Machine-learning estimates, not calculations

compound & space group & system & functional & remark & result \\
\hline
ferroelectric orthorhombic HfO2 & - & interstitial Cr next to interstitial Cu & surrogate HSE06 & - & complex binding energy, Cr_i(0) + Cu_i(-1) → Cr_i–Cu_i(-1) 0.83 eV \\
β-Si3N4 & P63/m & complex of S at a N site and a V_N vacancy & ML-estimated HSE06 & shallow levels aren't counted & 0/-1 charge-state transition energy above the VBM 4.29 eV \\
4H-SiC & P63mc & Pt_Si-Si_C complex & ML-predicted HSE06 & - & binding energy for E_F pinned at the conduction band's bottom 0.73 eV \\
α-Al2O3 & - & interstitial C next to interstitial Ni & ML-HSE06 & - & binding energy (positive if they attract) (Fermi level at the conduction band's bottom) 1.1 eV \\
HfZrO4 & Pc & nearest-neighbor pair of a Zr vacancy and Ge at a Hf site, an ordered alloy & surrogate HSE06 & - & Fermi-level-dependent binding energy at the host's own trapped hole's level 0.3 eV \\
zinc-blende GaAs & - & H interstitial with a single Cu interstitial as its nearest neighbour & ML-predicted HSE06 & - & charge-conserving binding energy for Cu_i(+1) + H_i(-1) → Cu_i–H_i(0) 0.97 eV \\
bixbyite In2O3 & Ia-3 & complex of a Be_i interstitial and interstitial C & ML-HSE06 & shallow levels aren't counted & +2/+1 transition level relative to the CBM (downward) 0.31 eV \\
beta-Ga2O3 & C2/m & Si_Ga-Cl_i complex & estimated HSE06 & - & defect-pair binding energy for Si_Ga(+1) + Cl_i(0) → Si_Ga–Cl_i(+1) 0.01 eV \\
SiO2 & - & interstitial N atoms with charge +3, α-quartz & ML-r2SCAN & - & migration energy 1.33 eV \\
silicon & - & nearest-neighbour configuration of the Bi-on-Si substitution and interstitial Cr & ML-estimated HSE06 & - & pair binding energy for a Fermi level at the valence band's top -0.31 eV \\
quartz-type GeO2 & - & Al_Ge-Na_Ge pair & ML-predicted HSE06 & - & neutral complex dissociation energy 1.74 eV \\
wurtzite GaN & - & nearest-neighbour configuration of an empty N lattice site and the Cr interstitial & ML-predicted HSE06 & shallow levels aren't counted & transition level below conduction band (+3/+2) 2.35 eV \\
monoclinic ZrO2 & - & substitutional Mg on the Zr site directly beside substitutional Re on the Zr site & estimated HSE06 & - & binding energy evaluated at mid-gap 1.03 eV \\